Ge0.32Sb0.43S0.25 glass by ML-r2SCAN with HSE06's shift (remark: a learned potential made the glass; this method failed a lab check) → predicted Tauc optical gap 0.27 eV
Ag3Mo/Al2O3 interface by ML-DFT-r2SCAN (remark: a learned potential made the glass; this method failed a lab check) → metal gate effective work function 4.10 eV
cubic Ba2HfS6Ti (space group Fm-3m), (110) surface plane by ML-DFT-r2SCAN → surface energy 0.60 J m⁻²
SrMg/SiO2 interface by ML-DFT-r2SCAN (remark: a learned potential made the glass) → work of adhesion Wad for rigid separation 2.53 J m⁻²
Sr5Pt2Zn5 (space group C2/m) by ML-DFT-r2SCAN → resistivity ρ at 300 K 39.5 μΩ-cm
Pm-3m SrTiO3(110) on P63/m Ca5P3O12F(11-20) by ML-r2SCAN+rVV10 with HSE06 band edges → VBO (SrTiO3 relative to Ca5P3O12F) 1.09 eV
tetragonal In2Pt9Zr (space group P4/mmm), single Pt ↔ Zr site swap, charge: 0 by ML-DFT-r2SCAN → energy cost of swapping two nearby atoms 1.31 eV
rhombohedral Al6CrO12 (space group R-3), (21-31) surface plane, from the bulk band edges by ML-DFT-r2SCAN → ionization energy 7.43 eV
4H-SiC(000-1) contacted by Be2Fe by ML-r2SCAN with HSE06 band edges (remark: this method failed a lab check) → n-SBH 1.37 eV
Zn2TeSe (space group P3m1), Ge on Zn's site by ML-r2SCAN+rVV10 with HSE06 band edges (remark: further charges may be stable) → donor level (+/0) above Ev 0.60 eV
rhombohedral BiFeO3 (space group R3c), at T = 300 K by ML-DFT-r2SCAN → kL (no isotope scattering) 3.7 W/m-K
amorphous Ta82Sn11Nb7 oxide by ML-DFT-r2SCAN (remark: a learned potential made the glass) → total dielectric constant (electronic + ionic) 18.6